Estimates, from a fitted model

For each compound: ML-estimated volume per atom [Å³]; ML-estimated polycrystalline shear modulus [GPa]; ML-estimated melting point [K]; ML-estimated ΔH_f [eV/atom]
Ca₀.₄₄Sm₁.₅₆CoO₄, 12.44 71 1979 -3.0
KWVO7, 15.16 23 1034 -2.2
SbN₀.₀₃O₁.₉₇, 13.08 57 1349 -1.5
LiSn₄Ru₀.₉₆Al₀.₀₄, 20.4 46 1058 -0.29
ScInPt, 19.18 39 1820 -1.0
Ge₂H₁₂Mn₃N₄O₇ (Pbcn), 9.73 23 765 -1.0
AsC₄S₄N₄Cl₂F₆, 17.47 4.9 335 -0.49
SrYCoO₄, 12.66 72 1925 -2.8
KAlSiF₄, 14.98 30 919 -3.1
AlSe₂ (Pa3̄), 23.6 23 1180 -0.9
H₆TiC₆N₂Cl₂S, 13.17 7.1 533 -0.30
Li₂Lu₄Ti₃O₁₂, 11.44 69 2002 -3.4
KPbAu₃C₆N₆, 19.54 10 626 0.25
ZnCr2SeClF13, 14.33 15 618 -2.2
GaYbO₃ (R3̄c), 10.83 90 2153 -3.0
CoTeF₆, 14.44 17 707 -2.1